Estimates, from a fitted model

compound | ML-estimated ΔH_f [eV per atom]
RbI₃O₁₁ is -0.43
Hf2N is -1.39
Nd₃Br₅S₂ is -2.31
cobalt molybdenum sulfide (CoMo₆S₁₃) is -0.87
Y-In compound Y₅In₃ is -0.54
Eu2Ge2O7 is -2.72
BaH₂SO₅ is -1.99
P₂S₅ is -0.24
niobium telluride (NbTe) (I4₁md, #109) is -0.41
SbGe3 (P63/mmc) is 0.02
Li₂CaAs₄O₁₂ is -1.92
Rb₃PO₄ is -2.48
Cu₂SiLi₂O₅ is -2.02
Li₆Ge₂O₇ is -2.27
Gd-Al-Ga-Co compound Gd₁₁Al₃Ga₆Co is -0.58
NaZnCl3 is -1.70
Yb-Bi compound YbBi (Fm-3m, #225) is -0.93
LaMn is -0.01
cerium samarium fluoride (CeSmF₄) is -3.99
Al₂Te₄O₁₁ is -1.80
palladium boride (PdB₃) is -0.08
NbGa2 is -0.32
Zr-Ag compound Zr₁₄Ag₅₁ is -0.09
Ti-Co-Nb compound TiCo₆Nb is -0.22